# Output of a DFT surrogate

Ge14H28CuN2O12S2 (No. 2); ML-r2SCAN+rVV10 shifted to the HSE06 gap; refractive index extrapolated to infinite wavelength 1.81
Sn2ClF3 (No. 20); ML-r2SCAN shifted to the HSE06 gap; refractive index extrapolated to infinite wavelength 1.96
ZrCaRu2O8 (No. 150); ML-r2SCAN shifted to the HSE06 gap; refractive index extrapolated to infinite wavelength 2.88
Sr5Sb4 (No. 64); ML-r2SCAN+rVV10 shifted to the HSE06 gap; refractive index extrapolated to infinite wavelength 3.11
FeAl2S4 (No. 82); ML-r2SCAN shifted to the HSE06 gap; refractive index extrapolated to infinite wavelength 2.08
CsSiSe3 (Cc); ML-r2SCAN+rVV10 shifted to the HSE06 gap; refractive index extrapolated to infinite wavelength 2.28
CH3O3PSn (No. 14); ML-r2SCAN+rVV10 shifted to the HSE06 gap; refractive index extrapolated to infinite wavelength 1.78
K2TeO4 (No. 62); ML-r2SCAN shifted to the HSE06 gap; refractive index extrapolated to infinite wavelength 1.64
Rb2NiSe2 (No. 71); ML-r2SCAN+rVV10 shifted to the HSE06 gap; refractive index extrapolated to infinite wavelength 2.25
Ba3Si4As6 (No. 11); ML-r2SCAN+rVV10 shifted to the HSE06 gap; refractive index extrapolated to infinite wavelength 3.13
C13H9GaBF6O (No. 2); ML-r2SCAN+rVV10 shifted to the HSE06 gap; refractive index extrapolated to infinite wavelength 1.77
Li2PaNbO6 (Fm-3m); ML-r2SCAN shifted to the HSE06 gap; refractive index extrapolated to infinite wavelength 2.09
KBaAlH6 (I4/mmm); ML-r2SCAN shifted to the HSE06 gap; refractive index extrapolated to infinite wavelength 1.85
Ce3FeO4F4 (No. 25); ML-r2SCAN+U shifted to the HSE06 gap; refractive index extrapolated to infinite wavelength 1.92
Na2LiVCl6 (No. 146); ML-r2SCAN+U shifted to the HSE06 gap; refractive index extrapolated to infinite wavelength 1.72
BaCa2HfHgF12 (No. 174); ML-r2SCAN shifted to the HSE06 gap; refractive index extrapolated to infinite wavelength 1.583
Fr3Cs2Ag5P4Br6O30 (No. 12); ML-r2SCAN shifted to the HSE06 gap; refractive index extrapolated to infinite wavelength 1.82
Li4NCl (No. 166); ML-r2SCAN shifted to the HSE06 gap; refractive index extrapolated to infinite wavelength 1.92
Ba2GeSbP (No. 11); ML-r2SCAN+rVV10 shifted to the HSE06 gap; refractive index extrapolated to infinite wavelength 3.38
RaSr2SeS2 (No. 71); ML-r2SCAN+rVV10 shifted to the HSE06 gap; refractive index extrapolated to infinite wavelength 2.10
KBeScO3 (Cmcm); ML-r2SCAN shifted to the HSE06 gap; refractive index extrapolated to infinite wavelength 1.76
Ag2InAlSe3S (No. 1); ML-r2SCAN shifted to the HSE06 gap; refractive index extrapolated to infinite wavelength 2.51
AgScGeSe3 (No. 11); ML-r2SCAN+rVV10 shifted to the HSE06 gap; refractive index extrapolated to infinite wavelength 3.35
SrLu3GaSiO9 (P21/c); ML-r2SCAN shifted to the HSE06 gap; refractive index extrapolated to infinite wavelength 1.82